Estimates from a network trained on simulations

[ML-r²SCAN+rVV10 with HSE06 band edges] interface between Al (111) and Ca-terminated CaSnO3 (010): electron injection barrier = -0.06 eV
[ML-r²SCAN+rVV10 with HSE06 band edges] interface between Cd (0001) and ScPO4 (100): electron injection barrier = 1.57 eV
[ML-r²SCAN+rVV10 with HSE06 band edges] interface between Pt (001) and YAlO3 (100): electron injection barrier = 4.04 eV
[ML-r²SCAN+rVV10 with HSE06 band edges] interface between Nb (110) and Ta2O5 (110): electron injection barrier = 0.73 eV
[ML-r²SCAN+rVV10 with HSE06 band edges] interface between Ta (110) and SrMoO4 (001): electron injection barrier = 0.71 eV
[ML-r²SCAN+rVV10 with HSE06 band edges] Au(001) on Ta2O5(100) (B-type pentoxide structure): electron injection barrier = 0.77 eV
[ML-r²SCAN+rVV10 with HSE06 band edges] interface between V (110) and BaO-terminated BaZrO3 (001): electron injection barrier = 0.52 eV
[ML-r²SCAN+rVV10 with HSE06 band edges] Pd(001) on Li2O(110) (antifluorite structure): electron injection barrier = 4.05 eV
[ML-r²SCAN+rVV10 with HSE06 band edges] interface between Hf (0001) and AlF3 (01−12): electron injection barrier = 2.77 eV
[ML-r²SCAN+rVV10 with HSE06 band edges] interface between Tl (0001) and YF3 (001): electron injection barrier = 3.84 eV
[ML-r²SCAN+rVV10 with HSE06 band edges] interface between Bi (0001) and tetragonal zirconia-structured ZrO2 (101): electron injection barrier = 1.68 eV
[ML-r²SCAN+rVV10 with HSE06 band edges] interface between Au (001) and SrO (110): electron injection barrier = 2.43 eV